* monolayer Bi2Te3 on CuZn(110): ML-r²SCAN+rVV10 with HSE06 band edges (remark: this method failed a lab check) Schottky barrier height for electrons -0.78 eV